Output of a DFT surrogate for materials that may not exist (not calculations)

ZrIr2Al10 [Cmcm] by ML-r²SCAN → bulk elastic modulus 139 GPa
ZrIr2/GaN(0001) metal-semiconductor junction by ML-r²SCAN with HSE06 band edges (remark: this method failed a lab check) → Schottky barrier Φn 1.00 eV